Estimated by a model fitted to DFT

When wurtzite-derived Zn2PN3(100) with a fcc Al(111) overlayer is calculated with ML-estimated r²SCAN+rVV10 (remark: this method failed a lab check: work of separation), the ideal work of separation (W_sep) is 1.69 J m⁻².